- Sr4AsSe2 (Cmcm, no. 63): ML-r2SCAN+rVV10 free-carrier plasma frequency 0.36 eV
- Ca8Sc12In15Ni5 (Amm2, no. 38): ML-r2SCAN free-carrier plasma frequency 2.05 eV
- Zr2RuAu (P4/mmm): ML-r2SCAN free-carrier plasma frequency 5.03 eV
- LaAl6Si2 (P4/mmm): ML-r2SCAN unscreened plasma frequency ωp from the r²SCAN functional 6.02 eV
- Sc8CS4 (R-3m, no. 166): ML-r2SCAN+rVV10 free-carrier plasma frequency 2.16 eV
- Cu5Ag (P4/mmm, no. 123): ML-r2SCAN free-carrier plasma frequency 8.67 eV
- Ca2RhZn (P21/m): ML-r2SCAN free-carrier plasma frequency 3.60 eV
- Mg2Zr9W5C10 (P3m1, no. 156): ML-r2SCAN free-carrier plasma frequency 2.51 eV